ML estimates (not calculations)

Formula, Space group, Functional, Atomic volume [Å3/atom]
MgHgTe2, Amm2, ML-r2SCAN+rVV10, 34.1